ordered AgIn0.5Ga0.5S2 in P-1, #2 / ML-r²SCANh / electronic permittivity 5.76
CrGe53 in F-43m, #216 / ML-DFT-HSE06 / electronic permittivity 15.8
ScInWO6 in P42nm, #102 / ML-r²SCAN+U and HSE06 / electronic permittivity 4.65
HfInNiPbO8 in R3, #146 / ML-DFT-HSE06 / electronic permittivity 6.04
ZrVO4 in Pmn21, #31 / ML-r²SCAN+U and HSE06 / electronic permittivity 4.98
Li3CaSc2Au3Se7 in P2, #3 / ML-DFT-r2SCAN / electronic permittivity 7.27
TlScO4 in P-1, #2 / ML-DFT-HSE06 / electronic permittivity 4.76
MgCdSn2P4 in I-4 / ML-DFT-r2SCAN / electronic permittivity by r2SCAN 9.3